Predictions of a model fitted to DFT for materials that may not exist

ML-r²SCAN run on SrCu2AlSi (space group I4mm) finished: plasma frequency = 5.5 eV
ML-GGA-PBEsol run on LaAl2C2 (space group P-3m1), (11-20) face finished: workfunction = 3.1 eV